# Learned estimates of DFT results for known or invented materials (not first-principles results)

Formula; Space group; Case; Method; Remark; Result
Pm-3n Nb3Te(110) on P-4m2 InGaP2(100) [zincblende (110)], fit 2; -; -; ML-r2SCAN+rVV10 with HSE06 band edges; this method failed a lab check; n-type Schottky barrier 0.93 eV
52.8SiO₂-34.8SrO-12.4Ta₂O₅ glass (mol%); -; -; ML-r2SCAN; a learned potential made the glass; total dielectric constant (electronic + ionic) 9.4
triclinic C₁₃H₉CdN₅S₅; P1̄; at T = 300 K; ML-r2SCAN; -; isotope-pure lattice thermal conductivity (LTC) 1.07 W m⁻¹ K⁻¹
ZrTi2Co3; P4/mmm; Ti and Co on each other's sites, charge: 0; ML-r2SCAN; -; close anti-site pair energy 1.69 eV